Estimates, from a fitted model

Columns: ML-estimated longitudinal sound speed [km/s]; ML-estimated hardness [GPa]; ML-estimated volume per atom [Å³]
Ti₂AlC₀.₂N₀.₈: 8.7 4.54 13.11
F-43m SmCu0.9Co0.1As: 4.57 4.78 19.58
AlC₀.₃N₀.₇Ti₂: 8.8 4.96 13.18
TiSn₀.₂Sb₀.₈Si: 6.0 6.2 17.76
Im-3m F: 2.52 0.51 15.47
Rb₂Fe₁₂P₇: 5.4 7.8 14.41
Rb₄MnN₂: 2.96 1.15 28.9
Ga4S3: 4.38 2.62 20.9
CuCd0.9Zn0.1InSe3: 3.85 1.92 25.4
FeRh₆Si₃: 5.9 8.4 13.19
K₄BaSO₆: 4.26 1.63 17.78
SrMgP₂Ag₂O₈: 5.4 4.68 12.42